A fitted model's guesses for materials that may not exist (not first-principles results)

Within ML-HSE06 hybrid DFT, InTe<sub>2</sub> (P2<sub>1</sub>/c, No. 14) is found to have an estimated bandgap energy of 0.68 eV.

Sr<sub>4</sub>In<sub>2</sub>Ge<sub>2</sub>Pd<sub>3</sub>Au<sub>9</sub> (Pmm2, No. 25) was studied in ML-r2SCAN, from the Fermi surface, where its average plasma frequency equals 3.89 eV.